# Values estimated by a neural network for real and hypothetical materials

| Crystal | Symmetry | Method | Estimated Eg^SOC [eV] |
|---|---|---|---|
| Sr2Ca5Hf3N2 | Cmmm | ML-r2SCAN | 0.00 |